Surrogate-model predictions

surrogate HSE06 gives a nitrogen-on-oxygen substitution neighboring interstitial manganese (N_O–Mnᵢ) in ferroelectric orthorhombic HfO₂ a binding energy (positive if they attract) (N_O(-1) + Mn_i(-3) → N_O–Mn_i(-4)) of -0.15 eV. ML-HSE06 predicts that a substitutional tungsten atom neighboring interstitial copper (W_Si–Cuᵢ) in Si-I has a binding energy (positive if they attract) (W_Si(+1) + Cu_i(+1) → W_Si–Cu_i(+2)) of 0.01 eV. ML-HSE06 gives As on N's site next to a vacancy of N in wurtzite AlN (P63mc) a binding energy (positive if they attract) (between neutral defects) of 0.94 eV. ML-predicted HSE06 predicts that a boron-on-indium substitution neighboring a carbon-on-phosphorus substitution (B_In–C_P) in ZB InP has a binding energy (positive if they attract) (B_In(0) + C_P(-1) → B_In–C_P(-1)) of -0.23 eV. surrogate HSE06 gives a silicon-on-nitrogen antisite neighboring a tin-on-silicon substitution (Si_N–Sn_Si) in beta-Si₃N₄ a binding energy (positive if they attract) (Si_N(-1) + Sn_Si(0) → Si_N–Sn_Si(-1)) of 1.93 eV. surrogate HSE06 predicts that an yttrium-on-copper substitution neighboring interstitial hydrogen (Y_Cu–Hᵢ) in cuprite Cu₂O has a binding energy (positive if they attract) (between neutral defects) of 0.7 eV. ML-predicted r2SCAN gives P migration by the interstitial mechanism in GaN (P63mc) (wurtzite, charge +1) a migration barrier of 1.18 eV. surrogate HSE06 gives interstitial beryllium neighboring interstitial manganese (Beᵢ–Mnᵢ) in β-Ga₂O₃ (remark: shallow levels aren't counted) a transition level above valence band (+3/+2) of 2.86 eV. surrogate HSE06 predicts that Hf on Y's site next to interstitial Mn in cubic Y2O3 (Ia-3) (remark: shallow levels aren't counted) has a transition level above valence band (0/-1) of 5.36 eV. surrogate HSE06 predicts that a gallium-on-zinc substitution neighboring an yttrium-on-zinc substitution (Ga_Zn–Y_Zn) in wurtzite ZnO has a binding energy (positive if they attract) (Ga_Zn(+1) + Y_Zn(+1) → Ga_Zn–Y_Zn(+2)) of -0.43 eV. surrogate HSE06 predicts that a phosphorus-on-oxygen substitution neighboring interstitial manganese (P_O–Mnᵢ) in rutile GeO₂ (remark: shallow levels aren't counted) has a transition level below conduction band (+8/+6) of 3.57 eV. ML-estimated HSE06 gives an arsenic-on-titanium substitution neighboring a germanium-on-titanium substitution (As_Ti–Ge_Ti) in rutile (TiO₂) a binding energy (positive if they attract) (Fermi level at the host's own trapped hole's level) of 0.04 eV.